crystal  functional  remark  static relative permittivity εr
a-Te-Si-Ge-Se (22 at.% Si, 13 at.% Ge and 11 at.% Se, balance Te)  ML-r2SCAN  a learned potential made the glass  12.4